Estimates for ideal, clean interfaces

At the ML-estimated r2SCAN+rVV10 level, Pm-3n V3Ge(100) on Pm-3m YPd3(100) shows an ideal work of separation of 3.86 J/m².

According to ML-estimated r2SCAN+rVV10, Pb(111) on MnP-type PtSi(011) (remark: this method has passed no lab check, and failed one on pairs that react) has an ideal work of separation of 1.34 J/m².

At the ML-estimated r2SCAN+rVV10 level, Ru(0001) on CuBSe2(103) (remark: this method failed a lab check: work of separation) shows an ideal work of separation of 1.74 J/m².

At the ML-estimated r2SCAN+rVV10 level, P63/mmc MnAs(10-11) on Cmcm InVO4(010) (remark: this method failed a lab check: work of separation) shows an ideal work of separation of 1.24 J/m².

At the ML-estimated r2SCAN+rVV10 level, Ga2Se3(010) on orthorhombic perovskite BaTiO3(010) shows an ideal work of separation of 0.99 J/m².

At the ML-estimated r2SCAN+rVV10 level, P63/mmc Ti(10-10) on Pnma Sr2Sn(001) (remark: this method failed a lab check: work of separation) shows an ideal work of separation of 1.83 J/m².

At the ML-estimated r2SCAN+rVV10 level, YGe3(001) on tetragonal PbTiO3(100) (remark: this method failed a lab check: work of separation) shows an ideal work of separation of 1.64 J/m².

According to ML-estimated r2SCAN+rVV10, K2S(111) on PbSe(100) has an ideal work of separation of 0.35 J/m².

According to ML-estimated r2SCAN+rVV10, ZnSnP2(110) on La2TiO5(001) has an ideal work of separation of 1.37 J/m².

According to ML-estimated r2SCAN+rVV10, HfTe2(0001) on AlAs(110) (remark: this method failed a lab check: work of separation) has an ideal work of separation of 0.21 J/m².

At the ML-estimated r2SCAN+rVV10 level, P-6m2 TaN(10-11) on Fm-3m Pt(110) shows an ideal work of separation of 5.5 J/m².

At the ML-estimated r2SCAN+rVV10 level, Ni(001) on sinoite-type Si2N2O(110) (remark: this method failed its lab check) shows an ideal work of separation of 2.32 J/m².

According to ML-estimated r2SCAN+rVV10, RbBr(110) on tetragonal PbTiO3(100) has an ideal work of separation of 0.54 J/m².

At the ML-estimated r2SCAN+rVV10 level, NiTe2(0001) on Nb2Se(001) shows an ideal work of separation of 0.8 J/m².

At the ML-estimated r2SCAN+rVV10 level, Rb2SnCl6(111) on GeSb2Te4(0001) shows an ideal work of separation of 0.23 J/m².

According to ML-estimated r2SCAN+rVV10, CsCl(100) on LiRhO2(10-14) has an ideal work of separation of 0.64 J/m².